Estimates, from a fitted model

# ML-estimated forbidden gap [eV]; ML-estimated room-temperature thermal conductivity [W/(m K)]; ML-estimated rigidity modulus [GPa]
KBiP1.5Ba0.5S6 | 2.21 0.63 13.5
SnZnNa<sub>2</sub>S<sub>4</sub> | 2.59 1.9 10.5
RuMnNa<sub>2</sub>O<sub>4</sub> | 1.03 3.9 42.3
Sr<sub>0.97</sub>Ba<sub>0.03</sub>La<sub>4</sub>Ti<sub>4</sub>O<sub>15</sub> | 3.85 1.6 80
orthorhombic VRb<sub>3</sub>O<sub>4</sub> (Pnma) | 4.07 1.1 12.0
In<sub>0.08</sub>Al<sub>0.017</sub>B<sub>0.003</sub>Ga<sub>0.9</sub>N | 3.04 22 105
Mg0.9Mn0.1SiN2 | 4.28 15 107
LuYFe<sub>2</sub>O<sub>6</sub> | 1.83 4.2 83
Tb<sub>0.7</sub>Sm<sub>0.3</sub>N | 1.33 5.2 107
BiTeBr<sub>0.94</sub>Cl<sub>0.06</sub> | 0.60 0.64 10.5
trigonal SrZn<sub>0.2</sub>Mg<sub>1.8</sub>Sb<sub>2</sub> (P-3m1) | 1.13 2.8 27.0
SnHgCuAgSe<sub>4</sub> | 0.61 1.0 16.7
Ba3CClO4 | 4.70 1.5 21.3
O<sub>2</sub>NI | 2.57 1.9 7.3
Bi<sub>2</sub>InSe<sub>4</sub>Cl | 1.12 0.55 18.1
Sr0.06Ba2.94Y2MoO9 | 2.72 2.4 67
LaV<sub>2</sub>HoO<sub>8</sub> | 3.47 5.3 43.9
Pnma Ba2Sn | 0.65 0.66 10.8
CsH<sub>2</sub>Hg | 3.33 1.2 6.5
Se0.06S0.94 | 2.52 1.5 6.3
hexagonal In<sub>0.91</sub>Ga<sub>0.09</sub>N (P6<sub>3</sub>mc) | 1.10 33 61
Ga<sub>0.99</sub>Na<sub>0.01</sub>FeO<sub>3</sub> | 2.27 9 82
Cu1.957Ag0.103Zn1.02Ge0.57Si0.41Se4 | 1.59 1.5 27.8
GaC<sub>2</sub>H<sub>6</sub>Se<sub>0.2</sub>Te<sub>0.8</sub>Cl<sub>3</sub> | 3.04 1.2 4.63